Surrogate-model predictions

We ran ML-estimated HSE on P on O's site next to W on Hf's site in monoclinic HfO2 [P21/c] and found that its association energy for neutral defects (isolated defects minus complex) is 2.35 eV.
We ran ML-estimated HSE on the P–Te complex (P(Ga)–Te(As)) in zinc-blende GaAs and found that its association energy for neutral defects (isolated defects minus complex) is 0.62 eV.
We ran surrogate HSE on the As–Si complex (As(Ga)–Si(Zn)) in ZnGaInO4 [#10] (long-range-ordered alloy) and found that its association energy for (As(Ga)-Si(Zn))^{+2} from As(Ga)^{0} + Si(Zn)^{+2} (isolated defects minus complex) is 0.2 eV.
When the Al–Fe complex (Al(B)–Fe(i)) in hexagonal BN is calculated with ML-HSE, the association energy for (Al(B)-Fe(i))^{+2} from Al(B)^{0} + Fe(i)^{+2} (isolated defects minus complex) is 0.64 eV.
We ran ML-HSE on the Au–Ca complex (Au(Si)–Ca(Si)) in diamond cubic Si [#227] and found that its association energy for (Au(Si)-Ca(Si))^{-2} from Au(Si)^{-1} + Ca(Si)^{-1} (isolated defects minus complex) is 1.56 eV.
When the Cl–Mo complex (Cl(O)–Mo(Ga)) in monoclinic Ga2O3 is calculated with ML-predicted HSE, the association energy for (Cl(O)-Mo(Ga))^{+1} from Cl(O)^{+1} + Mo(Ga)^{0} (isolated defects minus complex) is 0.02 eV.
We ran ML-estimated HSE on Li on Ga's site next to Sn on Ga's site in wurtzite GaN [P63mc] and found that its association energy for (Li(Ga)-Sn(Ga))^{-1} from Li(Ga)^{-2} + Sn(Ga)^{+1} (isolated defects minus complex) is 1.01 eV.
When the N–Na complex (N(O)–Na(i)) in rutile GeO2 [#136] is calculated with ML-predicted HSE, the association energy for (N(O)-Na(i))^{+6} from N(O)^{+5} + Na(i)^{+1} (isolated defects minus complex) is -1.12 eV.
We ran surrogate HSE on the Ca–Cl complex (Ca(W)–Cl(Se)) in 2H-WSe2 [#194] and found that its association energy for EF = Ev + Eg/2 (isolated defects minus complex) is 1.67 eV.
When the W–vacancy complex (W(La)–Vac(La)) in hexagonal La2O3 [#164] is calculated with estimated HSE, the association energy for EF = Ev + Eg/2 (isolated defects minus complex) is 1.66 eV.
We ran ML-estimated HSE on Cd on In's site next to Ta on In's site in zinc-blende InP [F-43m] and found that its association energy for EF = Ev + Eg/2 (isolated defects minus complex) is 0.61 eV.
We ran surrogate HSE on the Be–H complex (Be(Sn)–H(i)) in α-SnO [#129] and found that its association energy for neutral defects (isolated defects minus complex) is 0.91 eV.